Approximate values from a learned model for possibly hypothetical materials (not first-principles results):

ML-r²SCAN with HSE06 band edges predicts that ZrSi2 on top of ZnO (0001) (remark: this method failed a lab check) has an electron barrier height of -0.80 eV.
ML-r2SCAN predicts that AgLaLiSr (C2/c) has a predicted bandgap energy of 0.00 eV.
ML-r²SCAN+rVV10 with HSE06 band edges gives monolayer phosphorene on Cu(110) (remark: this method failed a lab check) an electron barrier height of 0.44 eV.
ML-r2SCAN predicts that Ra3SrNi2W2O12 (P1) (at 300 K) has a lattice thermal conductivity κ_pure of isotopically pure material of 2.56 W/m-K.
ML-r²SCAN+rVV10 gives B-terminated AlB2 (0001) with a Ni (001) overlayer (remark: this method failed a lab check) a separation work of 4.74 J m⁻².
ML-r2SCAN predicts that La3MgC4 (C2/m) has a modulus of rigidity of 32.6 GPa.
ML-HSE06, on the structure from r²SCAN+U predicts that CaSbO3 (P-1) has an optical permittivity ε_opt of 4.04.
ML-r²SCAN+rVV10 predicts that the Bi (0001)–1L-SnS interface has a work per unit area to rigidly separate the interface of 0.38 J m⁻².
ML-r2SCAN gives ordered ZnSe0.5S0.5 (P3m1) an average linear thermal expansivity at room temperature of 7.6 ppm/K.
ML-r²SCAN+rVV10 gives P-3m1 Sb2Te(0001) on R-3m Pt3Te4(0001) (remark: this method failed a lab check) an ideal work of separation (W_sep) of 0.43 J m⁻².
ML-r2SCAN predicts that Cr4VTa (Pm-3m) has a bare plasma frequency ωpl of 4.98 eV.
ML-r2SCAN predicts that V2Te2S9 (Cc) has an average linear thermal expansivity at room temperature of 17.9 ppm/K.
ML-r2SCAN gives a dilute Al solute in Sn (I41/amd) a solution enthalpy referenced to the pure solute element of 0.38 eV.
ML-RPBE gives Sn3TeSe3(100) surface (P21/m) a DFT (RPBE) adsorption energy for N* of 1.94 eV.
ML-r2SCAN gives Sc3VBeB7 (P3m1) a ρ(300 K) of 14.6 μΩ-cm.
ML-r²SCAN+rVV10 with HSE06 band edges gives Ga(010) on HfO2(001) (baddeleyite structure) an electron barrier height of 1.52 eV.
ML-HSE06 gives Ni5Sc4Zr6C5O30 (C2/m) a predicted bandgap energy of 2.88 eV.
ML-r²SCAN+rVV10 gives Cu2GeTe3 (010) with a SrF2 (110) overlayer, coincidence cell 2 (remark: this method failed a lab check) an ideal work of separation (W_sep) of 0.31 J m⁻².
ML-r2SCAN predicts that ThBi3Ge5BO18(010) surface (P1) has an ionization energy of 7.04 eV.
ML-r2SCAN predicts that AlPu2Si2 (P4/mbm) has an incompressibility of 80 GPa.
ML-HSE06 predicts that Nb2CrTe4 (C2/m) has a predicted bandgap energy of 0.00 eV.
ML-r2SCAN predicts that amorphous 47.8ZrO2-43.5TiO2-8.7Nb2O5 (mol%) (remark: a learned potential made the glass) has a dielectric constant κ (static) of 26.0.
ML-HSE06+SOC predicts that a MgSSe (62.5% Se)/MgSTe (43.75% Te) heterostructure on a (110) GaSb substrate (remark: this method failed a lab check) has a CBO (MgS0.5625Te0.4375 relative to MgS0.375Se0.625) of 0.31 eV.
ML-r²SCAN+D3 predicts that amorphous Ge19Sb18Se49S14 (remark: a learned potential made the glass) has a ΔE_form of -0.20 eV per atom.
ML-r2SCAN gives Cu6Sr2As6Se3S15 (C2) (remark: without LO-TO splitting) an ω_max(Γ) of 387 1/cm.
ML-r²SCAN+rVV10 with HSE06 band edges gives TiAl (110) on cubic C (100) (remark: this method failed a lab check) an electron barrier height of 4.18 eV.
ML-r2SCAN gives a solid solution of niobium in aluminum at a temperature of 700 K a free energy change per solute atom on segregation from the bulk to grain boundaries of -0.37 eV.
ML-r²SCAN with HSE06's shift predicts that amorphous La57Ba43 oxynitride with 35% N (remark: a learned potential made the glass; this method failed a lab check) has a predicted optical band gap (Tauc) of 2.57 eV.
ML-r²SCAN+rVV10 with HSE06 band edges predicts that a ZrS3 (001)/Ba2Bi2O5 (100) junction has a VBO (ZrS3 relative to Ba2Bi2O5) of -0.64 eV.
ML-r²SCAN+rVV10 with HSE06 band edges gives the Mo (110)–1L-α-In2Se3 (octahedral In down) interface (remark: this method failed a lab check) an electron barrier height of 0.19 eV.
ML-r²SCAN+U predicts that VYO4 (I4122) (remark: without LO-TO splitting) has an ω_max(Γ) of 906 1/cm.
ML-r²SCAN+rVV10 gives Mo2N (001) with a Ta (110) overlayer (remark: this method failed a lab check) a separation work of 4.51 J m⁻².